| formula | space group | theory | C12 [GPa] |
|---|---|---|---|
| SrGeS2 | Pm, monoclinic | ML-r²SCAN | 34 |
| BaWSe4 | P2, monoclinic | ML-r²SCAN | 18 |
| V2Pd9Bi | P4/mmm, tetragonal | ML-r²SCAN | 139 |
| RaRuO3 | R-3m, rhombohedral | ML-r²SCAN | 73 |
| BSb2Te12Pd5Rh2 | P3m1, trigonal | ML-r²SCAN | 46 |
| HfFeRhIn | F-43m, cubic | ML-r²SCAN | 113 |
| RhGa2Al6 | P-62m, hexagonal | ML-r²SCAN | 74 |
| Y6Hf2Sc2SiSnRh12 | P-42m, tetragonal | ML-r²SCAN | 113 |